Machine-learning estimates, not calculations

Task: estimate the estimated r2SCAN+rVV10 result for Im-3m Li(110) on Pmn21 WTe2(001).
Answer: W_sep 1.18 J/m²

Task: estimate the estimated r2SCAN+rVV10 result for NbAs₂(101̄)/CuAu(110).
Answer: W_sep 1.82 J/m²

Task: estimate the estimated r2SCAN+rVV10 result for Rh(100)/V₃Ge(100).
Answer: W_sep 5.58 J/m²

Q: What does estimated r2SCAN+rVV10 give for P4/mmm NbIr(101) on Fm-3m Cu(100)?
A: The W_sep is 3.93 J/m².

Task: estimate the estimated r2SCAN+rVV10 result for the MgCO₃(101̄4)–Na(110) interface (remark: this method failed a lab check: a work of adhesion's change between two substrates).
Answer: W_sep 0.52 J/m²

Q: What does estimated r2SCAN+rVV10 give for Mo₂C(010)/YFeO₃(110) (remark: this method failed a lab check: work of separation)?
A: The W_sep is 2.56 J/m².

Task: estimate the estimated r2SCAN+rVV10 result for AuZn(111)/WP₂(111).
Answer: W_sep 2.05 J/m²

Q: What does estimated r2SCAN+rVV10 give for SrS(100)/cubic GeTe(100)?
A: The W_sep is 0.62 J/m².